Ca2Fe2BiSb2RhO12 (I41md) was studied in ML-r²SCAN+U (remark: without LO-TO splitting), where its top zone-centre optical mode equals 712 1/cm. Within ML-HSEsol, SrZn2P2 (P-3m1) (remark: without LO-TO splitting) is found to have a top zone-centre optical mode of 294 1/cm. Mg2ZnBeTe4 (I-4) was studied in ML-r²SCAN+rVV10 (remark: without LO-TO splitting), where its top zone-centre optical mode equals 396 1/cm. KRhSeS (P2_1, no. 4) was studied in ML-DFT (r2SCAN) (remark: without LO-TO splitting), where its top zone-centre optical mode equals 351 1/cm.